Estimated by a model fitted to DFT

A single Zn atom replacing Si and the H_i defect on neighbouring sites in 4H-SiC was studied in estimated HSE06, where its binding energy of the pair in charge state -1 equals 2.33 eV.

Migration of interstitial Hf in GaAs [F-43m] (zinc-blende, charge +1) was studied in ML-estimated HSE06, where its migration energy equals 1.95 eV.

Vacancy-assisted Nb on Y sites (with V_Y) in the -1 charge state in Y2O3 [Ia-3] (bixbyite) was studied in surrogate r2SCAN, where its migration enthalpy equals 3.37 eV.

The Mg_B-Sn_B complex in bulk hexagonal BN was studied in estimated HSE06 (remark: shallow levels aren't counted), where its +2/+1 thermodynamic level (from VBM) equals 0.44 eV.

Within ML-predicted HSE06, interstitial Ti carrying total charge +3 in ZnSe (zinc-blende) is found to have an activation energy for migration of 1.45 eV.

Within ML-estimated HSE06, Ag on In's site next to interstitial O in CuAu-I ordered InGaAs2 [P-4m2] (an ordered alloy) is found to have a binding energy (positive if they attract) (Ag_In(-1) + O_i(0) → Ag_In–O_i(-1)) of 0.11 eV.

Interstitially diffusing Cu with charge 0 in monoclinic ZrO2 was studied in ML-predicted r2SCAN, where its migration barrier equals 1.88 eV.

Within ML-HSE06, H atom at an interstitial site [-1] in rhombohedral LiTaO3 is found to have a migration energy of 0.74 eV.

Within ML-predicted HSE06, a complex of substitutional Ag on the Ga sublattice and an Y_Ga substitution in wurtzite GaN [P63mc] is found to have a E_B (neutral) of 0.11 eV.

Within ML-predicted HSE06, aluminum substituting for indium next to gallium on the indium site in crystalline InGaZnO4, with Ga and Zn ordered in rows is found to have a complex binding energy, Al_In(0) + Ga_In(0) → Al_In–Ga_In(0) of -0.03 eV.

The Ag_Si-Fe_i complex in HfSiO4 [I41/amd] was studied in ML-HSE06, where its binding energy (positive if they attract) (Ag_Si(-3) + Fe_i(0) → Ag_Si–Fe_i(-3)) equals 0.63 eV.

Within ML-estimated HSE06, the F_O-S_O pair in α-quartz SiO2 is found to have a binding energy when E_F lies at the valence band's top of -0.52 eV.

Within surrogate HSE06, Y on In's site next to interstitial Cu in zinc-blende InP is found to have a binding energy of the complex formed via Y_In(0) + Cu_i(+1) → Y_In–Cu_i(+1) of 0.11 eV.

Within ML-estimated HSE06, Hf on Zn's site next to Zn on O's site in zincite (ZnO) is found to have a complex binding energy, Hf_Zn(+2) + Zn_O(+4) → Hf_Zn–Zn_O(+6) of -2.37 eV.

Vacancy-mediated silicon diffusion in GaP [F-43m] (zinc-blende, on P's site, paired with a vacancy of P, charge 0) was studied in ML-predicted r2SCAN, where its diffusion barrier equals 2.82 eV.

H_int carrying total charge -1 in BAs [F-43m] (zinc-blende) was studied in ML-estimated r2SCAN, where its diffusion barrier equals 1.11 eV.

Within surrogate HSE06, an O atom occupying a Sr site next to Re replacing a Sr atom in tetragonal SrTiO3 is found to have a binding energy (positive if they attract) (O_Sr(+1) + Re_Sr(+3) → O_Sr–Re_Sr(+4)) of 0.48 eV.

Br on interstitial sites [-1] in CaF2 [Fm-3m] (fluorite-type) was studied in ML-predicted r2SCAN, where its migration barrier equals 0.91 eV.

S on O's site next to Ti on Al's site in α-Al2O3 was studied in ML-predicted HSE06, where its complex binding energy with E_F at the valence band's top equals -1.22 eV.

Hf substituting for W next to Ta in place of one W atom in bulk 2H-WSe2 was studied in ML-HSE06, where its binding energy associated with Hf_W(0) + Ta_W(-1) + h⁺ → Hf_W–Ta_W(0) equals 0.13 eV.

Within ML-predicted HSE06, the B_Si-Sb_Si pair in beta-Si3N4 is found to have a complex binding energy, B_Si(0) + Sb_Si(+1) → B_Si–Sb_Si(+1) of 0.31 eV.

P_int in charge state +3 in In2O3 (bixbyite) was studied in estimated r2SCAN, where its migration barrier equals 1.62 eV.

Within ML-predicted HSE06, the W_Sc-Zr_Sc complex in bixbyite Sc2O3 is found to have a binding energy for W_Sc(-1) + Zr_Sc(0) → W_Sc–Zr_Sc(-1) of 0.75 eV.

The I-on-O substitution directly beside substitutional Hf on the La site in hexagonal La2O3 [P-3m1] was studied in estimated HSE06 (remark: shallow levels aren't counted), where its transition level above valence band (+8/+6) equals 0.03 eV.